Estimates for ideal, clean interfaces

Crystal, Method, Remark, Work of separation [J/m²]
hexagonal niobium nitride (10-11) grown on neodymium hexaboride (111), estimated r2SCAN+rVV10, -, 2.7
thorium monophosphide (100) grown on rubidium calcium fluoride (100), estimated r2SCAN+rVV10, this method failed a lab check: work of separation, 0.74
platinum(110) grown on Bi12GeO20(110), estimated r2SCAN+rVV10, this method failed a lab check: work of separation, 1.51
magnesium ditelluride (110) grown on rubidium oxide (110), estimated r2SCAN+rVV10, -, 1.32
erbium arsenide (100) grown on SrSn(111), estimated r2SCAN+rVV10, -, 0.87
Nb3Au(100) grown on dizirconium silicide (101), estimated r2SCAN+rVV10, -, 3.87
Ti3Se4(10-10) grown on SmRh(110), estimated r2SCAN+rVV10, -, 2.01
niobium disilicide (10-11) grown on yttrium dodecaboride (100), estimated r2SCAN+rVV10, -, 3.33